formula, space group, case, method, remark, result
a-Ge21S39Se40, -, -, ML-r2SCAN+rVV10, a learned potential made the glass, volumetric mass density 3.33 g/cm^3
copper indium gallium sulfide Cu2InGaS4, "I-42m, No. 121", (102)-oriented surface, ML-r2SCAN meta-GGA, -, ionization potential 5.27 eV
a-SiO2/a-HfO2 interface with Ta–C oxide interlayer (cation ratio 75:25), -, -, ML-r2SCAN meta-GGA, a learned potential made the glass; this method failed a lab check; the HfO2 is largely crystalline, change in threshold voltage -0.316 V
Ga3AsN3H3, Cmc21, -, ML-HSEsol, -, static k value 7.5
GeSi15, P1, "(-111) surface, from the bulk band edges", ML-r2SCAN meta-GGA, -, ionization potential 5.09 eV
SrZr7Zn10Ir2 intermetallic, "P4/mmm, No. 123", (101)-oriented surface, ML-r2SCAN meta-GGA, -, E_surf 1.54 J/m2
Ca4WN4Cl2, "P21/m, No. 11", "(001)-oriented surface, from the bulk band edges", ML-HSE06 hybrid DFT, -, ionization potential 5.35 eV
gallium sulfide Ga3S7, "R-3m, No. 166", -, ML-HSE06 hybrid DFT, -, predicted E_g 0.07 eV